ML-r2SCAN with HSE06's shift gives non-crystalline Si0.87B0.13O0.76N0.79 (remark: a learned potential made the glass; this method failed a lab check) an estimated Tauc band gap of 5.0 eV. ML-r2SCAN with HSE06's shift gives non-crystalline Se79Ge13Te8 (remark: a learned potential made the glass; this method failed a lab check) an estimated Tauc band gap of 1.4 eV. ML-r2SCAN with HSE06's shift gives amorphous Si66Fe34 oxide (remark: a learned potential made the glass; this method failed a lab check) an estimated Tauc band gap of 4.7 eV. ML-r2SCAN with HSE06's shift predicts that non-crystalline Ta0.44Ba0.31B0.25O0.86N0.62 (remark: a learned potential made the glass; this method failed a lab check) has an estimated Tauc band gap of 3.6 eV. ML-r2SCAN with HSE06's shift predicts that non-crystalline HfO2–Lu2O3 (83 mol% HfO2, 17 mol% Lu2O3) (remark: a learned potential made the glass; this method failed a lab check) has an estimated Tauc band gap of 5.5 eV. ML-r2SCAN with HSE06's shift predicts that non-crystalline In2O3-WO3-SnO2 (molar ratio 68.1:21.8:10.1) (remark: a learned potential made the glass; this method failed a lab check) has an estimated Tauc band gap of 2.9 eV. ML-r2SCAN with HSE06's shift gives a-Pb87As13 (remark: a learned potential made the glass; this method failed a lab check) an estimated Tauc band gap of 1.0 eV. ML-r2SCAN with HSE06's shift gives non-crystalline TeO2–Nb2O5 (81 mol% TeO2, 19 mol% Nb2O5) (remark: a learned potential made the glass; this method failed a lab check) an estimated Tauc band gap of 3.6 eV. ML-r2SCAN with HSE06's shift gives non-crystalline Y2O3-TiO2 (molar ratio 73.9:26.1) (remark: a learned potential made the glass; this method failed a lab check) an estimated Tauc band gap of 4.6 eV. ML-r2SCAN with HSE06's shift gives non-crystalline SnO2–Ga2O3–WO3 (64.6 mol% SnO2, 22 mol% Ga2O3, 13.4 mol% WO3) (remark: a learned potential made the glass; this method failed a lab check) an estimated Tauc band gap of 3.2 eV. ML-r2SCAN with HSE06's shift predicts that non-crystalline Y2O3–Al2O3–HfO2–SiO2 (23.4 mol% Y2O3, 22.6 mol% Al2O3, 27.7 mol% HfO2, 26.3 mol% SiO2) (remark: a learned potential made the glass; this method failed a lab check) has an estimated Tauc band gap of 5.9 eV. ML-r2SCAN with HSE06's shift predicts that non-crystalline Si0.53Y0.25Al0.22O1.07N0.46 (remark: a learned potential made the glass; this method failed a lab check) has an estimated Tauc band gap of 5.0 eV. ML-r2SCAN with HSE06's shift gives non-crystalline Mo45S28Sb27 (remark: a learned potential made the glass; this method failed a lab check) an estimated Tauc band gap of 1.8 eV. ML-r2SCAN with HSE06's shift predicts that amorphous Ba43Si36Zn21 oxide (remark: a learned potential made the glass; this method failed a lab check) has an estimated Tauc band gap of 4.7 eV. ML-r2SCAN with HSE06's shift predicts that non-crystalline ZrO2–La2O3–Al2O3–HfO2 (62 mol% ZrO2, 15.2 mol% La2O3, 11.4 mol% Al2O3, 11.4 mol% HfO2) (remark: a learned potential made the glass; this method failed a lab check) has an estimated Tauc band gap of 5.3 eV. ML-r2SCAN with HSE06's shift gives non-crystalline TiO2–BaO–HfO2 (50 mol% TiO2, 33 mol% BaO, 17 mol% HfO2) (remark: a learned potential made the glass; this method failed a lab check) an estimated Tauc band gap of 4.5 eV. ML-r2SCAN with HSE06's shift predicts that non-crystalline In2O3–WO3–Ga2O3–SnO2 (35.5 mol% In2O3, 46.8 mol% WO3, 6.4 mol% Ga2O3, 11.3 mol% SnO2) (remark: a learned potential made the glass; this method failed a lab check) has an estimated Tauc band gap of 3.7 eV. ML-r2SCAN with HSE06's shift predicts that amorphous Si57Al31Ba12 oxide (remark: a learned potential made the glass; this method failed a lab check) has an estimated Tauc band gap of 6.5 eV. ML-r2SCAN with HSE06's shift gives non-crystalline Te52Sb29Ge19 (remark: a learned potential made the glass; this method failed a lab check) an estimated Tauc band gap of 0.5 eV. ML-r2SCAN with HSE06's shift gives non-crystalline SiO2–B2O3–Al2O3 (84.4 mol% SiO2, 9.8 mol% B2O3, 5.8 mol% Al2O3) (remark: a learned potential made the glass; this method failed a lab check) an estimated Tauc band gap of 7.7 eV. ML-r2SCAN with HSE06's shift gives non-crystalline Al0.85Si0.15O0.08N (remark: a learned potential made the glass; this method failed a lab check) an estimated Tauc band gap of 4.0 eV. ML-r2SCAN with HSE06's shift gives non-crystalline PbO (remark: a learned potential made the glass; this method failed a lab check) an estimated Tauc band gap of 2.6 eV. ML-r2SCAN with HSE06's shift predicts that non-crystalline Pb42S37Sb21 (remark: a learned potential made the glass; this method failed a lab check) has an estimated Tauc band gap of 1.0 eV. ML-r2SCAN with HSE06's shift predicts that amorphous Ta80Mg20 oxide (remark: a learned potential made the glass; this method failed a lab check) has an estimated Tauc band gap of 4.7 eV.